# Approximate values from a learned model for known or invented materials (not calculations)

When NpP2O6F2 in P-1 is calculated with ML-r2SCAN+rVV10, the modulus of rigidity is 24.9 GPa.
When NaYSiO4 in Pnma is calculated with ML-r²SCAN, the ΔHf is -3.22 eV per atom.
We ran ML-GW (G₀W₀@HSE06) on Ti13Sb3 in Pmm2 and found that its predicted VBM–CBM gap is 0.50 eV.
When CaCuAs2O7 in P-1 is calculated with ML-r2SCAN+U, the ΔHf is -1.80 eV per atom.
When Cu2ZnGeSe2S2 in Pmn21 is calculated with ML-DD-RSH-CAM with spin-orbit coupling, the predicted VBM–CBM gap is 1.85 eV.
When the interface between HfW and HfO2 is calculated with ML-r²SCAN (remark: a learned potential made the glass), the unrelaxed work of adhesion is 3.71 J/m^2.
When melt-quenched amorphous SiB0.429 (2.555 g/cm3) is calculated with ML-r2SCAN+rVV10 (remark: a learned potential made the glass), the E is 152 GPa.
We ran ML-r2SCAN+rVV10 on PuSnSb2PtO9 in P-1 and found that its modulus of rigidity is 48.7 GPa.
We ran ML-r2SCAN+rVV10 on the Mn2SbSe2 bilayer (remark: this method failed a lab check) and found that its W_sep is 0.463 J/m^2.
When BiZr31O64 in Amm2 is calculated with ML-r²SCAN, the effective mass (holes) is 9.6 m_0.
We ran ML-HSE06 on BaSrMoO4 in Pbca and found that its low-frequency dielectric constant is 22.2.
When GaAs0.3125Sb0.6875/AlP on GaAs(001) is calculated with ML-HSE06 + spin-orbit coupling (remark: this method failed a lab check), the valence band offset Ev(GaAs0.3125Sb0.6875) − Ev(AlP) is 1.78 eV.
When melt-quenched amorphous ZrC4 (2.401 g/cm3) is calculated with ML-r2SCAN+rVV10 (remark: a learned potential made the glass), the E is 239 GPa.
We ran ML-r²SCAN on La4YMg2B2SbO15 in Pm (temperature: 300) and found that its isotopically pure average lattice thermal conductivity at 300 K (r2SCAN, BTE) is 2.17 W/m-K.
We ran ML-r²SCAN on Na3ReO4 in P2/c and found that its ΔHf is -1.82 eV per atom.
We ran ML-BEEF-vdW, on RPBE's structures on the (001) facet of HfZnAlGe in Pmmm and found that its O adsorption energy (BEEF-vdW) is -1.13 eV.
When the (114) facet of B6Te3Se4S2 in P4122 is calculated with ML-r2SCAN+rVV10, the ionization energy is 5.24 eV.
We ran ML-r2SCAN with HSE06 band edges on the InP3/6H-SiC(000-1) contact (remark: this method failed a lab check) and found that its n-SBH is 0.95 eV.
We ran ML-r2SCAN+rVV10 with HSE06 band edges on the YAlO3(010) (orthorhombic perovskite type)/Pb(001) interface and found that its n-SBH is 3.74 eV.
When La4Ag11Be in P4mm is calculated with ML-r²SCAN, the ΔHf is -0.18 eV per atom.
We ran ML-r²SCAN on V12W3C14 in P63/mcm and found that its B0 is 322 GPa.
We ran ML-r2SCAN+rVV10 with HSE06 band edges on 1L-α-In2Se3 (tetrahedral In down) in contact with RuO2(110) (remark: this method failed a lab check) and found that its n-SBH is 0.96 eV.
When melt-quenched amorphous Si-Y-O (cation ratio Si:Y = 76:24) is calculated with ML-r²SCAN (remark: a learned potential made the glass), the static dielectric constant ε0 is 6.60.
When BaTiO3(100) (P4mm) covered by TaAs2(100) (C2/m) is calculated with ML-r2SCAN+rVV10 (remark: this method failed a lab check), the ideal work of separation is 1.33 J/m^2.
We ran ML-r2SCAN+rVV10 on amorphous zirconium titanium lanthanum oxide (Ti/(Zr+Ti+La) = 0.22, La/(Zr+Ti+La) = 0.19) (remark: a learned potential made the glass) and found that its E is 121 GPa.
When Mg2ZrTiN4 in P2/m is calculated with ML-r²SCAN, the ΔHf is -1.53 eV per atom.
When Sr2BiInS5 in Amm2 is calculated with ML-r2SCAN+rVV10, the effective mass (holes) is 0.92 m_0.
When K2InNpBr6 in P21/c is calculated with ML-HSE06, the predicted VBM–CBM gap is 3.43 eV.
We ran ML-r²SCAN on SrCu3Si in P4/nmm and found that its predicted VBM–CBM gap is 0.00 eV.
We ran ML-r2SCAN+rVV10 on Al and Hf on each other's sites in Hf3AlC in Pm-3m (charge: 0) and found that its formation energy of a pair of neighbouring anti-site defects is 2.43 eV.
We ran ML-r2SCAN+rVV10, averaged at 300 K on SrCa5Br12 in C2/m and found that its avg. mh* is 2.02 m_0.
When Na at an interstitial site in Mg2SiO4 in Pnma is calculated with an ML model of the study of a defect (r2SCAN, against HSE06's band edges, with one trapped carrier's self-interaction removed) (remark: further charges may be stable), the ΔEf of the defect at midgap under optimal growth conditions for its formation is 1.09 eV.